Approximate values from a learned model for real and hypothetical materials.

With ML-r2SCAN+rVV10, we obtain for glassy Zn-Sn-Hf-Al-O (cation ratio Zn:Sn:Hf:Al = 41:21:22:16) (remark: a learned potential made the glass) a Young's modulus of 123 GPa.

With ML-r2SCAN+rVV10, we obtain for glassy Si29.9B12.8O13.7N43.5 (remark: a learned potential made the glass) a Young's modulus of 193 GPa.

With ML-r2SCAN+rVV10, we obtain for glassy Zn-Sn-Si-In-O (cation ratio Zn:Sn:Si:In = 40:24:20:16) (remark: a learned potential made the glass) a Young's modulus of 99 GPa.

Calculations on glassy Mg-Hf-Sc-O (cation ratio Mg:Hf:Sc = 57:36:7) with ML-r2SCAN+rVV10 (remark: a learned potential made the glass) yield a Young's modulus of 137 GPa.

Calculations on glassy potassium-arsenic-sulfur (39 at.% K, 24 at.% As and 37 at.% S) with ML-r2SCAN+rVV10 (remark: a learned potential made the glass) yield a Young's modulus of 19.7 GPa.

With ML-r2SCAN+rVV10, we obtain for glassy zinc-germanium-tellurium-selenium (26 at.% Zn, 27 at.% Ge, 14 at.% Te and 33 at.% Se) (remark: a learned potential made the glass) a Young's modulus of 36.2 GPa.

With ML-r2SCAN+rVV10, we obtain for amorphous Zn67Hf18Sn15 oxide (remark: a learned potential made the glass) a Young's modulus of 110 GPa.

Calculations on glassy Ga-Zn-Sn-In-O (cation ratio Ga:Zn:Sn:In = 31:26:24:19) with ML-r2SCAN+rVV10 (remark: a learned potential made the glass) yield a Young's modulus of 112 GPa.

Calculations on amorphous Si50Hf26Ta24 oxide with ML-r2SCAN+rVV10 (remark: a learned potential made the glass) yield a Young's modulus of 77 GPa.

Calculations on glassy B17.6W14.9Si2.1O45.8N19.6 with ML-r2SCAN+rVV10 (remark: a learned potential made the glass) yield a Young's modulus of 70 GPa.

Calculations on glassy germanium-arsenic-tellurium (22 at.% Ge, 24 at.% As and 54 at.% Te) with ML-r2SCAN+rVV10 (remark: a learned potential made the glass) yield a Young's modulus of 21.7 GPa.

With ML-r2SCAN+rVV10, we obtain for glassy tungsten-tellurium-selenium (4 at.% W, 51 at.% Te and 45 at.% Se) (remark: a learned potential made the glass) a Young's modulus of 17.3 GPa.

Calculations on glassy Si35.9Ca1.9O39.2N23 with ML-r2SCAN+rVV10 (remark: a learned potential made the glass) yield a Young's modulus of 127 GPa.

With ML-r2SCAN+rVV10, we obtain for glassy (La0.78Al0.22)2O3 (remark: a learned potential made the glass) a Young's modulus of 83 GPa.

Calculations on glassy barium monoxide with ML-r2SCAN+rVV10 (remark: a learned potential made the glass) yield a Young's modulus of 37.2 GPa.

Calculations on glassy aluminum-magnesium-germanium-selenium (15 at.% Al, 8 at.% Mg, 30 at.% Ge and 47 at.% Se) with ML-r2SCAN+rVV10 (remark: a learned potential made the glass) yield a Young's modulus of 41.1 GPa.

With ML-r2SCAN+rVV10, we obtain for amorphous Si49Ni48Ba3 oxide (remark: a learned potential made the glass) a Young's modulus of 73 GPa.

With ML-r2SCAN, we obtain for amorphous Mo48N37Ti15 (remark: a learned potential made the glass; the modulus is about 15% above a fully relaxed glass's) a Young's modulus of 216 GPa.

With ML-r2SCAN+rVV10, we obtain for amorphous As49In35Zn16 oxide (remark: a learned potential made the glass) a Young's modulus of 77 GPa.

With ML-r2SCAN+rVV10, we obtain for glassy Ti-Y-Al-La-O (cation ratio Ti:Y:Al:La = 60:15:15:10) (remark: a learned potential made the glass) a Young's modulus of 120 GPa.

With ML-r2SCAN+rVV10, we obtain for glassy (Al0.67In0.33)2O3 (remark: a learned potential made the glass) a Young's modulus of 136 GPa.

With ML-r2SCAN+rVV10, we obtain for amorphous Si93C7 at 2.202 g/cm³ (remark: a learned potential made the glass) a Young's modulus of 114 GPa.

Calculations on glassy Sn-Zr-In-O (cation ratio Sn:Zr:In = 51:29:20) with ML-r2SCAN+rVV10 (remark: a learned potential made the glass) yield a Young's modulus of 126 GPa.

Calculations on glassy Ti-Ta-Bi-O (cation ratio Ti:Ta:Bi = 63:24:13) with ML-r2SCAN+rVV10 (remark: a learned potential made the glass) yield a Young's modulus of 102 GPa.